{"compound": "amorphous Bi54La42Ga4 oxide", "method": "ML-r2SCAN+rVV10", "remark": "a learned potential made the glass", "modulus of elasticity [GPa]": 50}
{"compound": "AcLuO3", "space_group": "P-4c2", "method": "ML-r2SCAN", "lattice contribution to the thermal conductivity at room temperature (directional average, single isotope per element, r2SCAN + BTE) [W/(m K)]": 3.1}
{"compound": "film of Pd3Pb on InGaAs2(001)", "method": "ML-r2SCAN with HSE06 band edges", "remark": "this method failed a lab check", "electron barrier height [eV]": 0.0}
{"compound": "32.8Al2O3·22.4Nb2O5·40HfO2·4.8Sc2O3 glass", "method": "ML-r2SCAN+rVV10", "remark": "a learned potential made the glass", "formation energy [eV/atom]": -3.3}
{"compound": "film of TaRu on InGaP2(001)", "method": "ML-r2SCAN with HSE06 band edges", "remark": "this method failed a lab check", "electron barrier height [eV]": 0.8}
{"compound": "monoclinic Sr3Si2As4", "space_group": "C2/c", "system": "sulfur substituting for arsenic (S_As)", "method": "ML-DD-RSH-CAM", "remark": "further charges may be stable", "(0/+1) CTL above the VBM [eV]": 1.6}
{"compound": "monoclinic Sc2K3SbS6", "space_group": "C2/m", "method": "ML-r2SCAN", "mh* [m_0]": 1.8}
{"compound": "Gd2SiO4(CO3)", "space_group": "P-1", "method": "ML-r2SCAN", "effective mass of electrons [m_0]": 32}
{"compound": "tetragonal FePt(100)/orthorhombic Na2S5(011) Schottky contact", "method": "ML-r2SCAN+rVV10 with HSE06 band edges", "remark": "this method failed a lab check", "electron barrier height [eV]": 2.0}
{"compound": "rhombohedral PdCoO2(01-12)/tetragonal Hf3Te2(001) junction", "method": "ML-r2SCAN+rVV10", "remark": "this method failed a lab check", "work per unit area to separate the interface into two free surfaces [J/m²]": 0.7}
{"compound": "In0.4375Ga0.5625P0.1875Sb0.8125/In0.3125Ga0.6875As0.75Sb0.25 interface, strained to InAs (001)", "method": "ML-HSE06 + spin-orbit coupling", "remark": "this method failed a lab check", "valence band offset Ev(In0.4375Ga0.5625P0.1875Sb0.8125) − Ev(In0.3125Ga0.6875As0.75Sb0.25) [eV]": 0.2}
{"compound": "film of YRh on GaSb(110)", "method": "ML-r2SCAN", "interface energy [J/m²]": -0.3}
{"compound": "Ge18Sb10S72 glass", "method": "an ML model of a learned potential", "ρ [g cm⁻³]": 2.8}
{"compound": "Ba3As2(SeO3)6", "space_group": "R-3c", "method": "ML-r2SCAN", "predicted E_gap [eV]": 3.7}
{"compound": "monoclinic Pt2NiTe3", "space_group": "C2/m", "method": "ML-r2SCAN", "incompressibility [GPa]": 41}
{"compound": "amorphous B0.5Ga0.5O0.91N0.39 in contact with InSb", "method": "ML-r2SCAN with hybrid band edges", "remark": "a learned potential made the glass; this method failed a lab check", "CBO (barrier for electrons) [eV]": 2.9}
{"compound": "tetragonal Au8Cu4Sr", "space_group": "I4/mmm", "system": "neutral vacancy on the copper sublattice (V_Cu), Cu-rich growth conditions", "method": "ML-r2SCAN", "defect formation enthalpy ΔHf [eV]": 0.5}
{"compound": "GaAs0.6875Sb0.3125/In0.4375Ga0.5625As0.375Sb0.625 interface, strained to In0.125Al0.875As (001)", "method": "ML-HSE06 + spin-orbit coupling", "remark": "this method failed a lab check", "conduction band offset Ec(In0.4375Ga0.5625As0.375Sb0.625) − Ec(GaAs0.6875Sb0.3125) [eV]": -0.1}
{"compound": "trigonal MgBr2(0001)/orthorhombic FeSe2(001) junction", "method": "ML-r2SCAN+rVV10", "remark": "this method failed a lab check", "work per unit area to separate the interface into two free surfaces [J/m²]": 0.2}
{"compound": "orthorhombic GaScO3(121) slab", "space_group": "Pnma", "method": "an ML model of the study of adsorption in HSE06 (starting from r2SCAN's structures)", "E_ads(F) from HSE06 [eV]": 0.5}
{"compound": "Ba2CuGe2O7", "space_group": "P-421m", "system": "(100) surface, from the bulk band edges", "method": "ML-HSE06", "ionization potential [eV]": 7.1}
{"compound": "monoclinic zirconium tribromide (ZrBr3)", "space_group": "C2/m", "system": "calculated at 300 K", "method": "ML-r2SCAN+rVV10", "κL (isotopically pure) [W/(m K)]": 1.7}
{"compound": "rhombohedral AcBr2F", "space_group": "R3m", "method": "ML-r2SCAN+rVV10", "formation energy [eV/atom]": -3.1}
{"compound": "Ge8Sb23Se69 glass", "method": "ML-HSE06", "remark": "a learned potential made the glass", "predicted band gap Eg excluding band-tail states [eV]": 1.8}
{"compound": "hexagonal Sn4V3Al7GdLa", "space_group": "P-62m", "method": "ML-r2SCAN", "predicted E_gap [eV]": 0.0}
{"compound": "tetragonal InGa2P3(116) slab", "space_group": "I-4m2", "method": "ML-r2SCAN", "surface energy γ [J/m²]": 0.8}
{"compound": "triclinic MoCr32Hg7Se24(321) slab", "space_group": "P1", "method": "ML-r2SCAN+rVV10", "surface energy γ [J/m²]": 0.6}
{"compound": "BeO", "space_group": "F-43m", "system": "Sb on O's site", "method": "ML-HSE06", "remark": "further charges may be stable", "(0/+1) CTL above the VBM [eV]": 3.7}
{"compound": "tetragonal Ir5Mg3B2", "space_group": "P4/mbm", "system": "B_i migration, path: the easiest", "method": "ML-r2SCAN on a learned potential's paths", "migration barrier [eV]": 1.2}
{"compound": "Mo2AlSi", "space_group": "P4mm", "method": "ML-r2SCAN", "predicted E_gap [eV]": 0.0}
{"compound": "orthorhombic GaInGeAs2", "space_group": "Imm2", "method": "ML-r2SCAN+rVV10", "effective mass of electrons [m_0]": 0.06}
{"compound": "tetragonal Sn3Ni36GaGe8", "space_group": "I4mm", "method": "ML-r2SCAN", "formation energy [eV/atom]": -0.2}